hexagonal GaTe(0001) slab (P63/mmc) by ML-r2SCAN+rVV10 -> E_vac − E_VBM 5.09 eV
monoclinic Ca3MgTe4O16(110) slab (P2) by ML-DFT (r2SCAN) -> E_vac − E_VBM 6.96 eV
CsTeO2F3 (Imma), (011) surface by ML-DFT (r2SCAN) -> E_vac − E_VBM 6.93 eV
SrH(OH) (P4/nmm), (101) surface by ML-DFT (r2SCAN) -> E_vac − E_VBM 4.86 eV